Estimates from a network trained on simulations for possibly hypothetical materials (not calculations).

* Na3PS4 (I-43m, No. 217), (110) surface plane, from the bulk band edges: ML-HSE06 E_vac − E_VBM 4.9 eV
* β-Al0.75Ga1.25O3/β-Al1.25In0.5Ga0.25O3 on β-In2O3(010): an ML model of a dielectric-dependent hybrid + spin-orbit coupling (remark: this method failed a lab check) conduction-band edge of β-Al1.25In0.5Ga0.25O3 above that of β-Al0.75Ga1.25O3 -0.1 eV